A fitted model's guesses for possibly hypothetical materials (not simulated directly).

Formula & Theory & Remark & Effective work function (EWF) [eV] \\
\hline
crystalline Nb3MoN4 on amorphous HfO2 with 4.5 O/nm² between them & ML-r2SCAN & a learned potential made the glass; this method failed a lab check & 4.84 \\